Rough figures, taken from calculations and perturbed at random.

The approximate HSE06 hybrid DFT data give the binding energy (positive if they attract) (between neutral defects) for a complex of Ti-site Ga and the H interstitial in rutile titanium(IV) oxide (P4_2/mnm, No. 136) (remark: sensitive to the host's soft mode) as 3.33 eV.
The entry for a complex of In-site Sn and In-site Zr in bixbyite diindium trioxide (Ia-3, No. 206) records the approximate HSE06 hybrid DFT binding energy (positive if they attract) (between neutral defects) as about -0.12 eV.
We consider a complex of C-site O and Si-site Sc in 4H-carborundum (P6_3mc, No. 186), for which the approximate HSE06 hybrid DFT binding energy (positive if they attract) (between neutral defects) is 4.3 eV.
What does approximate HSE06 hybrid DFT give for the binding energy (positive if they attract) (between neutral defects) of a complex of a substitutional Ag dopant and the H interstitial in elemental silicon? about 2.0 eV.
For a complex of P-site C and a P antisite on the In site in indium monophosphide, the binding energy (positive if they attract) (between neutral defects) at the approximate HSE06 hybrid DFT level of theory is about 2.0 eV.
The table lists the approximate HSE06 hybrid DFT binding energy (positive if they attract) (between neutral defects) for Cu on Ga's site next to Si on Ga's site in zinc-blende GaAs (F-43m) as about 1.4 eV.
Here the binding energy (positive if they attract) (between neutral defects) for a complex of O-site Cl and O-site F in β-gallium sesquioxide (C2/m, No. 12) is given by approximate HSE06 hybrid DFT as about -0.1 eV.
[approximate HSE06 hybrid DFT] The binding energy (positive if they attract) (between neutral defects) for C on N's site next to interstitial H in BN (F-43m) is 5.82 eV.
When a complex of B-site Mg and a B-site vacancy in h-boron nitride (remark: Mg_B–v_B(0) can rearrange into a lower defect; Mg_B–v_B(0) has rearranged away from the named sites; Mg_B–v_B can rearrange into a lower defect; v_B can rearrange into a lower defect) is treated with approximate HSE06 hybrid DFT, the binding energy (positive if they attract) (between neutral defects) is about 3.37 eV.
Question: For Be on Ga's site next to Zn on Ga's site in zinc-blende GaSb (F-43m), what is the binding energy (positive if they attract) (between neutral defects) in approximate HSE06 hybrid DFT? Answer: -0.4 eV.
At the approximate HSE06 hybrid DFT level, the binding energy (positive if they attract) (between neutral defects) for Hf on Si's site next to P on Si's site in α-quartz SiO2 (P3221) is about 0.75 eV.
For reference, the approximate HSE06 hybrid DFT binding energy (positive if they attract) (between neutral defects) for C on O's site next to F on O's site in alpha-quartz SiO2 (P3221) (remark: C_O–F_O(0) has rearranged away from the named sites; the host may rearrange around F_O(0)) is 4.61 eV.
